Approximate values from a learned model for real and hypothetical materials:

Within ML-r2SCAN with HSE06 band edges, Al on Si's site in Mg2SnSiP4 (I-4) (remark: further charges may be stable) is found to have a transition level above valence band (0/-1) of 0.2 eV.
Within ML-DD-RSH-CAM, Mn on Mg's site in MgGeSb2 (I-42d) (remark: further charges may be stable) is found to have a transition level above valence band (0/-1) of 1.0 eV.
Within ML-HSE06, a molybdenum atom occupying a magnesium lattice site in WMg3N4 (No. 31) (remark: further charges may be stable) is found to have a transition level above valence band (0/-1) of 4.1 eV.
A lithium atom occupying a calcium lattice site in Zn2CaAs2 (No. 164) was studied in ML-HSE06 (remark: further charges may be stable), where its transition level above valence band (0/-1) equals 0.0 eV.